# Values estimated by a neural network for real and hypothetical materials (not simulated directly)

* SiBr2Cl2 in C2/c, No. 15: ML-r²SCAN r2SCAN electronic dielectric constant 2.72